Rough figures, taken from calculations and perturbed at random.

Approximate HSE06 + spin-orbit coupling hole barrier from the first layer into the second for the Ge0.4375Si0.5625/Ge0.6875Si0.3125 heterojunction, pseudomorphic on Ge(001): 0.0 eV.
For a system consisting of the Ga0.125Al0.875Sb/In0.1875Al0.0625Ga0.75Sb heterojunction, pseudomorphic on Al0.1875Ga0.8125Sb(110), the approximate HSE06 + spin-orbit coupling hole barrier from the first layer into the second is about -0.42 eV.
Approximate HSE06 + spin-orbit coupling | GaAs0.1875Sb0.8125/Al0.875Ga0.125Sb on AlAs0.125Sb0.875(001) | hole barrier from the first layer into the second | 0.54 eV
What does approximate HSE06 + spin-orbit coupling give for the hole barrier from the first layer into the second of the InSb0.125P0.875/Hg0.0625Cd0.9375S0.5Te0.5 heterojunction, pseudomorphic on GaSb(110)? about 0.3 eV.
This section concerns the GaAs/In0.625Al0.375As0.1875P0.8125 heterojunction, pseudomorphic on GaAs(001), whose hole barrier from the first layer into the second in approximate HSE06 + spin-orbit coupling is about 0.42 eV.
Note that the approximate HSE06 + spin-orbit coupling hole barrier from the first layer into the second for Si0.84375Ge0.15625/Ge on Ge(110) is -0.65 eV.
Question: For the Zn0.6875Mg0.3125S0.4375Se0.5625/Hg0.125Zn0.875S0.3125Se0.6875 heterojunction, pseudomorphic on GaAs(001), what is the hole barrier from the first layer into the second in approximate HSE06 + spin-orbit coupling? Answer: about -0.41 eV.
Going by approximate HSE06 + spin-orbit coupling, the hole barrier from the first layer into the second for the Ga0.9375In0.0625N/In0.1875Al0.4375Ga0.375N heterojunction, pseudomorphic on GaN(10−10) (remark: this method failed a lab check: barrier for holes) should be 0.31 eV.
Method: approximate HSE06 + spin-orbit coupling; property: hole barrier from the first layer into the second; structure: the Al0.375In0.625As/AlSb0.1875As0.8125 heterojunction, pseudomorphic on InP(001); value: 0.18 eV.
According to approximate HSE06 + spin-orbit coupling, the hole barrier from the first layer into the second for the InP/In0.1875Al0.8125As0.875P0.125 heterojunction, pseudomorphic on InP(001) equals about -0.06 eV.
Approximate HSE06 + spin-orbit coupling | the GaP0.25As0.75/AlAs heterojunction, pseudomorphic on AlAs(001) | hole barrier from the first layer into the second | about 0.4 eV
The approximate HSE06 + spin-orbit coupling value of the hole barrier from the first layer into the second for the Ga0.8125In0.1875P/Al0.5In0.5P heterojunction, pseudomorphic on GaAs(001) is about 0.4 eV.
According to approximate HSE06 + spin-orbit coupling, the hole barrier from the first layer into the second for the Cd0.375Mg0.625S0.25Se0.75/Zn0.75Mg0.25Se0.3125Te0.6875 heterojunction, pseudomorphic on InP(001) equals -1.18 eV.
For the Al0.875In0.125As/Al0.0625In0.9375As heterojunction, pseudomorphic on InP(001), the hole barrier from the first layer into the second at the approximate HSE06 + spin-orbit coupling level of theory is about -0.44 eV.
Checked the approximate HSE06 + spin-orbit coupling hole barrier from the first layer into the second for the CdTe0.9375Se0.0625/InSb0.875As0.125 heterojunction, pseudomorphic on InAs0.125Sb0.875(110) (remark: a layer has next to no gap) and got about -0.66 eV.
